Estimates for ideal, clean interfaces

formula  functional  remark  result
orthorhombic SrNbO3 (010) on a cubic Co2MnAl (100) substrate  estimated r2SCAN+rVV10  -  work per unit area to separate the interface into two free surfaces 3.62 J m-2
cubic V3Sb (111) on a cubic HfRu (111) substrate  estimated r2SCAN+rVV10  -  work per unit area to separate the interface into two free surfaces 4.61 J m-2
Au(001) on MgO(110) (rock salt structure)  estimated r2SCAN+rVV10  this method failed a lab check: a work of adhesion's change between two substrates  reversible work per unit area to separate the interface into two free surfaces 1.38 J m-2
cubic ThP (100) on a hexagonal YCuO2 (11-20) substrate  estimated r2SCAN+rVV10  this method failed a lab check: work of separation  work per unit area to separate the interface into two free surfaces 1.68 J m-2
Ni (001) on top of pseudobrookite-structured Ta3N5 (110)  estimated r2SCAN+rVV10  this method failed its lab check  reversible work per unit area to separate the interface into two free surfaces 2.48 J m-2
P63/mmc Mg(0001) on I4/mcm TiSb2(101)  estimated r2SCAN+rVV10  -  work per unit area to separate the interface into two free surfaces 1.37 J m-2
TiSi2 (001) (Cmcm) on an orthorhombic ZnGeN2 (100) substrate  estimated r2SCAN+rVV10  this method failed a lab check: work of separation  work per unit area to separate the interface into two free surfaces 1.98 J m-2
trigonal Ti2O (0001) on a cubic LuMg (111) substrate  estimated r2SCAN+rVV10  -  work per unit area to separate the interface into two free surfaces 3.25 J m-2
tetragonal Ta2Se (001) on a tetragonal MoB (001) substrate  estimated r2SCAN+rVV10  -  work per unit area to separate the interface into two free surfaces 0.68 J m-2
cubic Ge (100) on a rhombohedral CaCN2 (01-12) substrate  estimated r2SCAN+rVV10  -  work per unit area to separate the interface into two free surfaces 0.63 J m-2
cubic Mo3Al2C (110) on a tetragonal Nb3Si2 (110) substrate  estimated r2SCAN+rVV10  -  work per unit area to separate the interface into two free surfaces 5.09 J m-2
tetragonal ZnIn2Se4 (100) on an orthorhombic BaTiO3 (100) substrate  estimated r2SCAN+rVV10  -  work per unit area to separate the interface into two free surfaces 0.31 J m-2
hexagonal Pd2Si (11-21) on a cubic Pt (100) substrate  estimated r2SCAN+rVV10  -  work per unit area to separate the interface into two free surfaces 4 J m-2
orthorhombic ScAlO3 (110) on a trigonal BaMg2Sb2 (10-11) substrate  estimated r2SCAN+rVV10  -  work per unit area to separate the interface into two free surfaces 1.12 J m-2
Al (111) on top of valentinite-structured Sb2O3 (100)  estimated r2SCAN+rVV10  this method failed a lab check: a work of adhesion's change between two substrates  reversible work per unit area to separate the interface into two free surfaces 0.27 J m-2
Ccce AuSn4(010) on R-3m SrCN2(01-12)  estimated r2SCAN+rVV10  this method failed a lab check: work of separation  work per unit area to separate the interface into two free surfaces 0.46 J m-2